These notes report only estimates from a machine-learned model of what the named methods would give, not calculations or measurements. Some random noise has been added.

As for the Nb_i defect in the interfacial region of Y2Au/Ge(001) (remark: an idealized interface), the interfacial segregation energy (energy at the preferred interface site, taking the semiconductor interior as zero) with estimated r2SCAN comes out at -2.1 eV.
We consider the Ni(001)/TaN(001) (rock salt structure) interface after the addition of 1.5e15 atoms/cm² of H (remark: this method has passed no lab check, and failed one on pairs that react), for which the estimated r2SCAN+rVV10 relaxed separation work is 1.9 J/m2.
Estimated interstitial detachment energy (cost of moving the added interstitial far from the cluster, all species neutral) for interstitial H added to a vacancy with two Zn on neighbouring lattice sites in Si (estimated HSE06): about 2.2 eV.
The estimated r2SCAN value of the work of separation for Ti-ended aluminium diboride-type TiB2(0001) coated with Au(111), with an amount of S equivalent to 1.00 ML at the boundary (remark: not checked against measurements) is about 0.7 J/m2.
The estimated HSE06 value of the attachment energy (one extra neutral interstitial joining a neutral cluster, positive if bound) for interstitial O added to a complex of one vacancy and four S on adjoining lattice sites in germanium is 1.0 eV.
